Estimated by a model fitted to DFT

| Crystal | Functional | Remark | Work of separation [J/m²] |
|---|---|---|---|
| Fm-3m LaMg3(100) on C2/m Ni3Sn4(20-1) | estimated r2SCAN+rVV10 | - | 2.37 |
| NbIr(101) deposited on GaBO3(10-11) | estimated r2SCAN+rVV10 | this method failed a lab check: work of separation | 1.96 |